Learned estimates of DFT results for possibly hypothetical materials:

When MgPdY2 (102) in P4/mmm, no. 123 is calculated with ML-RPBE, the RPBE ΔE_ads(*H) is -0.73 eV.
When Sr3IF5 in P4/nmm is calculated with ML-DFT (r2SCAN), the compression modulus is 43.3 GPa.
When Sc0.8Sr0.2O1.4 deposited on 4H-SiC is calculated with ML-r2SCAN with hybrid band edges (remark: a learned potential made the glass; this method failed a lab check), the ΔEc (insulator relative to the semiconductor) is 0.46 eV.
We ran ML-r2SCAN with HSE06 band edges on YAu on GaN(000-1) (remark: this method failed a lab check) and found that its n-type SBH is 0.54 eV.
When PbMn2As2O8 in P42/mbc, no. 135 is calculated with ML-r2SCAN+U, the shear modulus is 36.8 GPa.
We ran ML-HSE06 with spin–orbit coupling on the Al0.6875In0.3125As/Al0.0625In0.9375P interface, (001) orientation, at the in-plane lattice constant of GaAs (remark: this method failed a lab check) and found that its band offset CBM(second layer) − CBM(first layer) is -0.33 eV.
We ran ML-r2SCAN+rVV10 on SbAs (010) in Pmna, no. 53 and found that its vacuum work function is 4.34 eV.
We ran ML-DFT (r2SCAN) on an isolated Ni solute atom in Hf in P63/mmc, no. 194 and found that its E_sol relative to the pure solute element is 0.69 eV.
We ran ML-hybrid DFT (HSE06) on H3PSe4 in P-43n, no. 218 and found that its clamped-ion dielectric permittivity ε(∞) is 4.60.
When Os3ReV12 in P2/m, no. 10 is calculated with ML-DFT (r2SCAN), the plasma frequency ωp is 4.86 eV.
When Pd incorporated on the Sb sublattice in Sb2Si3O9 in P63/m, no. 176 is calculated with ML-r2SCAN with HSE06 band edges (remark: further charges may be stable), the E(0/+1) - E_VBM is 0.63 eV.
When the HgTe0.375Se0.625/ZnTe interface, (110) orientation, at the in-plane lattice constant of InP is calculated with ML-HSE06 with spin–orbit coupling (remark: this method failed a lab check), the band offset CBM(second layer) − CBM(first layer) is 1.71 eV.